ML estimates (not calculations).

Calculations on β-Al0.25In0.25Ga1.5O3/β-Al1.25Ga0.75O3 on β-Ga2O3(010) with an ML model of a dielectric-dependent hybrid + SOC (remark: this method failed a lab check) yield a valence band discontinuity ΔEv (positive if higher in the first layer) of 0.07 eV.

With an ML model of a dielectric-dependent hybrid + SOC, we obtain for the junction between lead metagermanate and silver tantalate grown on LaAlO3(001) (remark: this method failed a lab check) a valence band discontinuity ΔEv (positive if higher in the first layer) of 0.11 eV.

With an ML model of a dielectric-dependent hybrid + SOC, we obtain for the junction between β-Al1.5In0.5O3 and β-In0.5Al1.5O3 grown on β-Al0.25In0.25Ga1.5O3(010) (remark: this method failed a lab check) a valence band discontinuity ΔEv (positive if higher in the first layer) of -0.01 eV.

With an ML model of a dielectric-dependent hybrid + SOC, we obtain for the junction between sodium tantalate and KNb0.75Ta0.25O3 grown on KTaO3(001) (remark: this method failed a lab check) a valence band discontinuity ΔEv (positive if higher in the first layer) of -0.13 eV.